This document contains no calculations or measurements, only machine-learned estimates of what each named method would give. Some random noise has been added.

The pair binding energy (energy of the isolated neutral defects minus that of the neutral pair) for interstitial Pd adjacent to one Ru atom in an interstitial position in ZnTe, according to ML-predicted HSE06, is 1.4 eV.
ML-predicted HSE06 puts the binding energy (energy released when two neutral defects form a neutral pair) for interstitial Mn next to Sc at an interstitial site in ZnTe at about 1.15 eV.
If you need the pairing energy (isolated neutral defects minus neutral pair, positive if bound) for an extra B atom between lattice sites directly beside the B-on-Zn substitution in ZnSe, ML-predicted HSE06 gives 3.0 eV.
When an extra Al atom between lattice sites and the Ru interstitial side by side in SiC (P63mc) is treated with ML-predicted HSE06, the pairing energy (isolated neutral defects minus neutral pair, positive if bound) is 1.9 eV.
The ML-predicted HSE06 value of the pair binding energy for a single W adatom as a nearest neighbour of Cl occupying one Se site in monolayer MoSe2 (remark: all defects neutral) is 2.1 eV.
This section concerns one Sb atom in place of a host O atom immediately neighbouring F on the O sublattice in hexagonal La2O3, whose defect-pair binding energy (all species neutral, positive for attraction) in ML-predicted HSE06 is 3.47 eV.
The ML-predicted HSE06 number for the pair binding strength (energy by which the neutral pair lies below its separate neutral constituents) of CdTe containing P on the Te sublattice and one C atom in an interstitial position as nearest neighbours is 2.34 eV.
The ML-predicted HSE06 complex binding energy (sum of the two neutral formation energies minus that of the neutral pair) for bulk 2H-WSe2 with the P_W substitutional defect sitting right next to a single Br atom replacing Se is 1.8 eV.
The pair binding energy (energy of the isolated neutral defects minus that of the neutral pair) obtained with ML-predicted HSE06 for the Si monovacancy with Br occupying one C site as its nearest neighbour in SiC (F-43m) is 6.2 eV.
The entry for H occupying one P site directly beside substitutional Cu on the Ga site in zinc-blende GaP records the ML-predicted HSE06 neutral complex binding energy as 1.25 eV.
